# Learned estimates of DFT results for known or invented materials (not simulated directly)

Within ML-r2SCAN+rVV10, the hexagonal InN(10-10)/trigonal BaSb2O6(10-11) interface is found to have a minimum atom–atom distance between film and substrate of 2.07 Å.
CaMg4Nb4Rh3 (P4_2/mnm) was studied in ML-r2SCAN, where its real part of the dielectric function at 633 nm equals -1.2.
SrSi7P10 (P1) was studied in ML-r2SCAN, where its highest zone-center longitudinal optical phonon frequency equals 543 1/cm.
Within ML-r2SCAN shifted to the HSE06 gap, PbTiTeO6 (P-31c) is found to have a n(0) of 2.12.